| compound | space group | system | method | remark | result |
|---|---|---|---|---|---|
| RuAl(110) on AlN(11−20) (wurtzite structure) | - | - | ML-r²SCAN+rVV10 with HSE06 band edges | - | Schottky barrier height for electrons 3.00 eV |
| O3PdSr(0001) surface | R-3, no. 148 | from the bulk band edges | ML-HSE06 | - | ionization potential (IP) 4.19 eV |
| Ca3Cs2K3P5Sn | P6322, no. 182 | - | ML-r2SCAN | - | bulk elastic modulus 26.0 GPa |
| Ni6Os3Rh(1 0 5) surface | P4/mmm, no. 123 | - | ML-r2SCAN | - | surface energy 2.34 J/m2 |
| AlRbTe2 | I-42d, no. 122 | - | ML-HSEsol | - | ε(0) 8.4 |
| B-terminated aluminium diboride-type ZrB2(0001) covered by TiAl(101) | - | - | ML-r²SCAN+rVV10 | this method failed a lab check | interfacial work of separation 5.51 J/m2 |
| GaAsSb (Sb fraction 0.1875)/In0.125Al0.375Ga0.5As0.625Sb0.375 on InP(110) | - | - | ML-HSE06 + SOC | this method failed a lab check | valence-band edge of GaAs0.8125Sb0.1875 above that of In0.125Al0.375Ga0.5As0.625Sb0.375 0.10 eV |
| Ba3SrCu12Bi10 | P3m1 | - | ML-r2SCAN | - | bulk elastic modulus 55 GPa |
| Sr0.5Ca0.5Zr0.25Ti0.75O3/AgNbO3 on SrTiO3(001) | - | - | an ML model of a dielectric-dependent hybrid + SOC | this method failed a lab check | conduction-band edge of AgNbO3 above that of Sr0.5Ca0.5Zr0.25Ti0.75O3 -0.79 eV |
| Mg4Pd2Ga3 | C2/m | (110) surface | ML-r2SCAN | - | surface energy 0.94 J/m2 |
| CdTe(001) with a ZrCu5 overlayer | - | - | ML-r2SCAN | - | interfacial energy σ 0.51 J/m2 |
| B4Cr | Immm, no. 71 | neutral B vacancy defect (VB), B-rich limit | ML-r2SCAN | - | energy of formation 2.41 eV |
| 1L-WSSe (S side down)/Pd(111) | - | - | ML-r²SCAN+rVV10 with HSE06 band edges | this method failed a lab check | Schottky barrier height for electrons 0.90 eV |
| ordered ZnSe0.2Te0.8 | I-4m2, no. 119 | - | ML-r2SCAN | - | isotropic average of the lattice thermal conductivity tensor at 300 K without isotopic disorder (phonon Boltzmann equation, r2SCAN meta-GGA) 11.1 W/m-K |
| amorphous In56Ni23Ga21 oxide | - | - | ML-r²SCAN with HSE06's shift | a learned potential made the glass; this method failed a lab check | predicted optical band gap E_g from the Tauc plot 2.32 eV |
| HgInSe6Zr2 | P1, no. 1 | - | ML-r²SCAN+rVV10 | - | formation energy -1.08 eV/atom |
| BO3TlZn(0 0 1) surface | P-1, no. 2 | - | ML-r2SCAN | - | ionization potential (IP) 5.40 eV |
| scheelite-type SrMoO4(001) covered by Pt(001) | - | - | ML-r²SCAN+rVV10 with HSE06 band edges | - | Schottky barrier height for electrons 1.60 eV |
| Ti5FeSn3 | Pbcm | - | ML-r2SCAN | without LO-TO splitting | highest optical phonon frequency at Γ 314 cm⁻¹ |
| GaN(0001) with a V2H overlayer | - | - | ML-r²SCAN with HSE06 band edges | this method failed a lab check | Schottky barrier height for electrons 0.67 eV |
| AlGaSe5Sr2 | Cmc21, no. 36 | substitutional Mg on the Ga site (MgGa) | ML-r²SCAN+rVV10 with HSE06 band edges | further charges may be stable | transition level ε(0/1-) measured from the VBM 0.42 eV |
| Br26Ca3Fr4Hg2Mg6 | Pnma, no. 62 | - | ML-r²SCAN+rVV10 | - | hole effective mass m_p* 5.5 m0 |
| La2Pd4As3Sb | P-4m2 | - | ML-r2SCAN | - | predicted band gap 0.00 eV |
| C8H12VN2O4S | Pmc21 | - | ML-HSE06 | - | predicted band gap 3.62 eV |
| ordered FeI2.5Br0.5 | P1, no. 1 | - | ML-r²SCAN+U+rVV10 and HSE06 | - | optical dielectric constant 4.82 |
| SrSnVF6 | P-31c | - | ML-r²SCAN+U | - | hole effective mass m_p* 28.9 m0 |
| TlSc3S2 | Amm2 | (001) surface | ML-r²SCAN+rVV10 | - | surface energy 1.06 J/m2 |
| C5La4Ru3(1 0 0) surface | C2/m, no. 12 | - | ML-r2SCAN | - | vacuum work function 2.71 eV |
| scheelite-type CaWO4(001) covered by TiAl(101) | - | - | ML-r²SCAN+rVV10 | this method failed a lab check | interfacial work of separation 1.38 J/m2 |
| C2H3AgN3O4Re | P-1 | - | ML-HSE06 | - | predicted band gap 4.01 eV |
| Al3GeMgN5 | R3m, no. 160 | - | ML-r2SCAN | - | hole effective mass m_p* 2.03 m0 |
| glassy Co59Hf22Te19 | - | - | ML-r2SCAN | a learned potential made the glass | gravimetric density 10.19 g/cm^3 |